Machine-learning estimates, not calculations

ML-estimated r²SCAN+rVV10 predicts that Pt3Ge2(100) [Pnma] on a RbNdSe2(10-14) [R-3m] substrate (remark: this method failed a lab check: work of separation) has an interfacial work of separation of 1.1 J m-2.
ML-estimated r²SCAN+rVV10 predicts that LaCd(110) [Pm-3m] on a TaN(10-10) [P-6m2] substrate has an interfacial work of separation of 2.26 J m-2.